Machine-learning estimates, not calculations

ML-predicted r2SCAN+rVV10 predicts that orthorhombic CaZrO3(010) deposited on tetragonal LaOCl(001) has an ideal work of separation (W_sep) of 0.7 J m-2.
ML-predicted r2SCAN+rVV10 gives orthorhombic Mo2C(101) deposited on orthorhombic Sr3P4(010) (remark: this method failed a lab check: work of separation) an ideal work of separation (W_sep) of 2.4 J m-2.
ML-predicted r2SCAN+rVV10 predicts that P-3m1 PdTe2(0001) on Pm-3m BaZrO3(100) (remark: this method failed a lab check: work of separation) has an ideal work of separation (W_sep) of 0.5 J m-2.
ML-predicted r2SCAN+rVV10 gives tetragonal V8N(110) deposited on rock-salt NiO(100) (remark: this method failed a lab check: work of separation) an ideal work of separation (W_sep) of 2.5 J m-2.